Machine-learning estimates for known or invented materials.

Compound & Space group & System & Functional & Remark & Result \\
\hline
Li2YBiTe & P-3m1 & (0001) surface & ML-r²SCAN+rVV10 & - & IP 3.40 eV \\
Mg-Au-Sn compound Mg$_{2}$Au$_{2}$Sn & #71 & - & ML-r2SCAN & - & plasma frequency ω$_{p}$ 6.68 eV \\
CuPdSe$_{2}$ (copper palladium selenide) & #53 & - & ML-r2SCAN & - & B$_{0}$ 80 GPa \\
KGdGaSbSe₅ & Pmc2₁, no. 26 & 300 K & ML-r²SCAN+rVV10 & - & κ$_{lat}$ without phonon-isotope scattering 0.97 W/(m K) \\
SrAl$_{2}$S$_{4}$ (strontium aluminum sulfide) & #70 & - & ML-r2SCAN & - & static k value 8.0 \\
GdScGe2O7 & C2 & - & ML-r2SCAN & - & B$_{0}$ 138 GPa \\
Cr-Ru-Ga compound CrRu$_{3}$Ga$_{2}$ & #123 & - & ML-r2SCAN & - & B$_{0}$ 232 GPa \\
Ba$_{0.5}$Pb$_{0.5}$SnO$_{3}$/calcium stannate, pseudomorphic on La$_{0.5}$Bi$_{0.5}$ScO$_{3}$(001) & - & - & an ML model of a dielectric-dependent hybrid + spin-orbit coupling & this method failed a lab check & E$_{c}$(CaSnO$_{3}$) - E$_{c}$(Ba$_{0.5}$Pb$_{0.5}$SnO$_{3}$) 0.79 eV \\
Zn3Hf4Co4Cu3Sb7 & R3 & - & ML-r2SCAN & - & ΔE$_{f}$ -0.36 eV per atom \\
amorphous P63Ta37 oxide & - & - & ML-r²SCAN+rVV10 & a learned potential made the glass & mass density ρ$_{m}$ 4.42 g/cm³ \\
Ca$_{2}$YGaO$_{5}$ (calcium yttrium gallium oxide) & #9 & - & ML-r²SCAN+U & - & ΔE$_{f}$ -3.16 eV per atom \\
melt-quenched amorphous As$_{28}$Sb$_{22}$Se$_{50}$ & - & - & an ML model of a learned potential & - & ρ$_{mass}$ 4.78 g/cm³ \\